InP/In0.8125Al0.0625Ga0.125As0.375P0.625, pseudomorphic on AlP(001) / ML-HSE06 with spin–orbit coupling / estimated E_g(second layer): 1.1 eV
Sr2As [P-62m] / ML-DFT-r2SCAN / worst-axis ρ_0λ: 303 ×10⁻¹⁶ Ω m²
Zn2HfF8 [C2/m] / ML-r²SCAN shifted to the HSE06 gap / ν_d: 88
Sc2Ni3 [Fmmm, orthorhombic] / ML-DFT-r2SCAN / highest plasma frequency ω_p in any direction: 3.2 eV
Ti2MnFePt2Zn2 [P-4m2] / ML-DFT-r2SCAN / interband imaginary permittivity ε″ at 1.25 eV: 27
Ge10H16O4Se2 [P-1, triclinic] / ML-r²SCAN+rVV10 shifted to the HSE06 gap / index of refraction at 589 nm: 2.1
Y2Ti9Cr3O24 [P2, monoclinic] / ML-DFT-HSE06 / μ_0M: 0.10 T
ZnSnAl2 [Cmcm, orthorhombic] / ML-DFT-r2SCAN / absorption cross section per particle volume (C_abs/V) for a small sphere immersed in water, 400 to 700 nm: 3.5 μm²/μm³
CaMg2Se3 [Immm, orthorhombic] / ML-r²SCAN+rVV10 / mass-specific isochoric heat capacity at 298 K: 0.44 J g⁻¹ K⁻¹
CrMo7 [P4/mmm, tetragonal] / ML-DFT-r2SCAN / transverse acoustic velocity: 3.6 km s⁻¹
In(NH3)2I3 [C2/m] / ML-r²SCAN shifted to the HSE06 gap with spin–orbit coupling / index of refraction at 589 nm: 2.2
Y5Sn3Se [P63/mcm, hexagonal] / ML-DFT-r2SCAN / cohesion energy calculated with SO coupling: 4.8 eV atom⁻¹
C8H6BN3O [P-1, triclinic] / ML-r²SCAN+rVV10 / K: 12 GPa
C12H14Cl2N2Sn [P21/c, monoclinic] / ML-r²SCAN shifted to the HSE06 gap with spin–orbit coupling / estimated energy difference ΔE (absorption onset minus band gap): 0.06 eV
Y3MnFeNi3Rh2 [P3m1, trigonal] / ML-DFT-r2SCAN / opaque-surface solar absorptance α_sol: 40 %
Cu4Sn3PbS8 [Pm, monoclinic] / ML-SCAN / μ_0M: 0.01 T